Machine-learning estimates, not calculations

According to ML-DFT-HSE06, Ca on Ti's site next to P on O's site in anatase TiO2 (space group I41/amd) has an E_bind for Ca_Ti (q = -2) + P_O (q = +5) → (Ca_Ti–P_O) (q = +3) (positive means attraction) of 1.34 eV. According to estimated DFT-HSE06, Fe on Si's site next to interstitial Na in HfSiO4 (space group I41/amd) (remark: shallow levels aren't counted) has a (0/−1) thermodynamic transition level above the valence band edge of 4.06 eV. At the surrogate DFT-HSE06 level, a Mn–vacancy defect pair (Mnᵢ–V_S) in 2H-tungsten disulphide (space group P6₃/mmc) shows an E_bind for V_S (q = -1) + Mnᵢ (q = +1) → (V_S–Mnᵢ) (q = 0) (positive means attraction) of 2.04 eV. At the ML-predicted DFT-HSE06 level, C on N's site next to F on N's site in wurtzite GaN (space group P63mc) shows an E_bind for C_N (q = -1) + F_N (q = +2) → (C_N–F_N) (q = +1) (positive means attraction) of 1.12 eV. According to surrogate DFT-HSE06, a Sr–P defect pair (Sr_Ga–P_Ga) in IGZO (space group P2/m) (ordered alloy structure) (remark: shallow levels aren't counted) has a (+2/+1) thermodynamic transition level below the conduction band edge of 2.77 eV. At the surrogate DFT-HSE06 level, a La–In defect pair (La_Hf–In_Zr) in ordered Hf₀.₅Zr₀.₅O₂ (space group Pc) (ordered alloy structure) shows an E_bind for In_Zr (q = +1) + La_Hf (q = +1) → (In_Zr–La_Hf) (q = +2) (positive means attraction) of 0.8 eV. According to surrogate DFT-HSE06, a S–K defect pair (S_O–K_Sn) in rutile stannic oxide (space group P4₂/mnm) (remark: shallow levels aren't counted) has a (+4/+3) thermodynamic transition level above the valence band edge of 0.75 eV. According to estimated DFT-HSE06, a Li–Sr defect pair (Liᵢ–Sr_Sc) in cubic scandia (space group Ia3̄) (remark: shallow levels aren't counted) has a (0/−2) thermodynamic transition level above the valence band edge of 5.66 eV. At the ML-estimated DFT-HSE06 level, a vacancy–Cu defect pair (V_O–Cu_Si) in quartz (silicon dioxide) (space group P3₂21) shows an E_bind for Cu_Si (q = -1) + V_O (q = 0) → (Cu_Si–V_O) (q = -1) (positive means attraction) of 4.54 eV. According to surrogate DFT-r2SCAN, Pt migration by the interstitial mechanism in InP (space group F-43m) (zinc-blende, charge 0) has a migration barrier of 0.75 eV. At the ML-estimated DFT-HSE06 level, the complex formed by an interstitial vanadium atom and substitutional Mg in cubic diamond (carbon) shows an E_bind for neutral defects (positive means attraction) of 6.53 eV. At the surrogate DFT-r2SCAN level, Mg migration by the vacancy mechanism in Si (space group Fd-3m) (diamond-cubic, on Si's site, paired with a vacancy of Si, charge 0) shows a migration barrier of 1.85 eV. According to ML-predicted DFT-HSE06, a vacancy–Mg defect pair (V_Ga–Mg_In) in CuAu-I ordered In₀.₅Ga₀.₅As (ordered alloy structure) has an E_bind for Mg_In (q = -1) + V_Ga (q = -1) → (Mg_In–V_Ga) (q = -2) (positive means attraction) of -0.08 eV. According to estimated DFT-HSE06, a Cu–Ba defect pair (Cu_Hf–Ba_Hf) in m-hafnia has an E_bind for Ba_Hf (q = -2) + Cu_Hf (q = -2) → (Ba_Hf–Cu_Hf) (q = -4) (positive means attraction) of 0.13 eV. According to ML-predicted DFT-HSE06, a vacancy–Fe defect pair (V_N–Fe_Si) in beta-silicon nitride (remark: shallow levels aren't counted) has a (−2/−3) thermodynamic transition level below the conduction band edge of 1.12 eV. At the ML-DFT-HSE06 level, a H–Sb defect pair (Hᵢ–Sb_Ge) in zinc-blende Si₀.₅Ge₀.₅ (ordered alloy structure) shows an E_bind for Fermi energy at the conduction band edge (positive means attraction) of 0.63 eV.